Calculated results with some random noise added

approximate HSE06 hybrid DFT gives a substitutional Al impurity complexed with a substitutional Ge impurity in C (Fd3̄m) an acceptor level (-1/0) below Ec of 2.26 eV.
approximate HSE06 hybrid DFT predicts that B on C's site next to B on Si's site in 4H-SiC (P63mc) has an acceptor level (-1/0) below Ec of 2.12 eV.
approximate HSE06 hybrid DFT gives a N-for-O substitution complexed with a Ta-for-Hf substitution in HfO₂ (Pca2₁) an acceptor level (-1/0) below Ec of 1.01 eV.
approximate HSE06 hybrid DFT predicts that a Sr-for-Zr substitution complexed with the O vacancy in monoclinic ZrO₂ has an acceptor level (-1/0) below Ec of 0.89 eV.